Estimated by a model fitted to DFT

We ran estimated HSE06 on P on Hf's site next to interstitial Ni in monoclinic HfO2 (space group P21/c) and found that its neutral complex dissociation energy is 1.39 eV.
When the In_La-W_Al pair in rhombohedral LaAlO3 (space group R-3c) is calculated with estimated HSE06, the binding energy (positive if they attract) (Fermi level at the conduction band's bottom) is 0.4 eV.